Predictions of a model fitted to DFT for materials that may not exist.

AlB3C3 [No. 62], temp. 300 K | ML-r2SCAN meta-GGA | thermal diffusivity of the lattice 22.3 mm²/s
MnSi(BTe3)2 [No. 4], temp. 300 K | ML-r2SCAN+U | thermal diffusivity of the lattice 2.63 mm²/s
BaLaO(AsO4) [Immm], at 300 K | ML-r2SCAN meta-GGA | thermal diffusivity of the lattice 0.95 mm²/s
SnSe [Pnma], at 300 K | ML-r2SCAN+rVV10 | thermal diffusivity of the lattice 1.31 mm²/s
Ca6Bi2S9 [Cmcm], at 300 K | ML-r2SCAN+rVV10 | thermal diffusivity of the lattice 1.60 mm²/s
Ta6Zn5Ni5O24 [Cc], at 300 K | ML-r2SCAN+U | thermal diffusivity of the lattice 1.66 mm²/s
Y2WO6 [No. 19], temp. 300 K | ML-r2SCAN meta-GGA | thermal diffusivity of the lattice 1.36 mm²/s
Sr3PbCl8 [I4/mmm], at 300 K | ML-r2SCAN meta-GGA | thermal diffusivity of the lattice 1.04 mm²/s
ordered ZnGeAs0.5P1.5 [No. 5], temp. 300 K | ML-r2SCAN meta-GGA | thermal diffusivity of the lattice 15.9 mm²/s
TaSn(BO3)2 [No. 148], temp. 300 K | ML-r2SCAN+U | thermal diffusivity of the lattice 1.56 mm²/s
SrSnHfO5 [No. 15], temp. 300 K | ML-r2SCAN meta-GGA | thermal diffusivity of the lattice 1.00 mm²/s
Ba3OPo2 [No. 62], temp. 300 K | ML-r2SCAN+rVV10 | thermal diffusivity of the lattice 1.04 mm²/s